A fitted model's guesses (not simulated directly)

[ML-r²SCAN] (11-20)-oriented As4Si19 surface (space group P3m1), from the bulk band edges: ionization energy = 5.00 eV
[ML-HSE06] TiSe3 (titanium triselenide) (space group P21/m), (1 0 -1)-oriented surface, from the bulk band edges: ionization energy = 5.09 eV
[ML-r²SCAN] (1 1 0)-oriented N2Te surface (space group Ima2), from the bulk band edges: ionization energy = 5.46 eV
[ML-HSE06] (0 0 1)-oriented BeP4Zn surface (space group P43), from the bulk band edges: ionization energy = 5.40 eV